ML-DFT-r2SCAN gives Zr9Al11ZnGe (#35) a bulk modulus B0 of 116 GPa.

ML-DFT-r2SCAN predicts that monoclinic bismuth manganite(110) surface (#15) has a surface formation energy of 0.8 J m⁻².

ML-r2SCAN with HSE06 band edges gives interstitial O in ZnPrO2 (R-3m) (in the growth that favours it most) (remark: further charges may be stable) an E_form (EF at midgap) of 0.6 eV.

ML-DFT-r2SCAN gives Cr3Fe5Pt (R3) a ħω_p of 2.7 eV.

ML-HSE06 + SOC predicts that Hg0.3125Zn0.5625Cd0.125S/AlAs on Ge(110) (remark: this method failed a lab check) has a conduction band offset (AlAs relative to Hg0.3125Zn0.5625Cd0.125S) of 0.8 eV.

ML-DFT-r2SCAN predicts that LaCo2SbAs (#129) has a ħω_p of 3.2 eV.

ML-DFT-r2SCAN predicts that the (310) surface of BaMnGa3 (Pm-3m) has a meta-GGA (r2SCAN) adsorption energy for *H of -0.5 eV.

ML-r2SCAN+rVV10 predicts that Rb5ZnGeBr3 (#129) has an estimated VBM–CBM gap of 0.0 eV.

ML-DFT-r2SCAN gives ScNi2F(110) surface (#225) a surface formation energy of 0.9 J m⁻².

ML-DD-RSH-CAM predicts that C_O in strontium sulfate (#62) (remark: further charges may be stable) has an acceptor ionization energy (-/0) of 6.2 eV.

ML-r2SCAN with hybrid band edges predicts that amorphous Hf0.8Al0.2O1.9 on 4H-SiC (remark: a learned potential made the glass; this method failed a lab check) has a conduction-edge offset (Hf0.8Al0.2O1.9 relative to 4H-SiC) of 1.0 eV.

ML-DFT-r2SCAN gives HfCo5S8 (I-4m2) a modulus of rigidity of 42 GPa.